These calculated values have been blurred a little, so none is exact.

Checked the approximate r²SCAN+rVV10 with HSE06 band edges valence offset (film less substrate) for the BaO2(001)/Bi2Te3(0001) heterointerface and got about 0.1 eV.
Applied to CF on PbI2, approximate r²SCAN+rVV10 with HSE06 band edges gives the electron barrier from the lower sheet into the upper as 0.54 eV.
We consider the Ga_Si–Sc_Si center in 4H-SiC, for which the approximate HSE06 binding energy (positive if they attract) (Ga_Si(-1) + Sc_Si(0) → Ga_Si–Sc_Si(-1)) is 0.65 eV.
With approximate r²SCAN+rVV10, the work of separation for Tl(0001) on a HfN(001) substrate is 0.92 J/m².
With the approximate r²SCAN functional, the activation energy of diffusion for diffusion of tungsten-site chromium via tungsten vacancies in W (remark: The final single points moved r2SCAN's barrier by +0.25 eV, so it depends on the k-points, or on which electronic state a run finds) works out to about 5.58 eV.
We consider a-HfO2 covered by crystalline Ta3MoN4, interfacial oxygen 7 nm⁻² (remark: a learned potential made the glass), for which the approximate r²SCAN unrelaxed work of separation is about 3.6 J/m².
For As migration by the interstitial mechanism in SiC (F-43m, 3C, charge +1, unpaired electrons: 2) (remark: If the spin changes on the way, to 0 unpaired electrons, the barrier in r2SCAN could be as low as 3.18 eV; If the spin changes on the way, to 0 unpaired electrons, the barrier in HSE06 could be as low as 3.10 eV), we find the approximate r²SCAN migration barrier (in all three dimensions) to be 3.35 eV.
The approximate HSE06 data give the binding energy (positive if they attract) (between neutral defects) for Nb on Hf's site next to interstitial N in monoclinic HfO2 (P21/c) (remark: Nb_Hf–N_i can rearrange into a lower defect; N_i can rearrange into a lower defect) as about 1.8 eV.
Applied to Pm-3m BaMoO3(100) on P21/c Co2Al9(001), approximate r²SCAN+rVV10 gives the work of separation as about 2.1 J/m².
Note on In_Ge at the a-Ni0.50Ge0.50/Ge contact (plane 2, site 1, 4 Ge neighbours, sample 1): segregation energy from the bulk with approximate r²SCAN (VASP, relaxed, spin orbit: False) is about 0.05 eV.
Property: transition level above valence band (0/-1); system: Au on Si's site in diamond cubic Si (Fd-3m); approximate HSE06 value: 1.31 eV.
Q: What is the approximate r²SCAN migration barrier (in all three dimensions) for diffusion of tantalum-site manganese via tantalum vacancies in cubic Ta (Im-3m, bcc)? A: about 0.90 eV.
Entry for single-layer BiOBr in contact with VS2: approximate r²SCAN+rVV10 unrelaxed work of separation = 0.18 J/m².
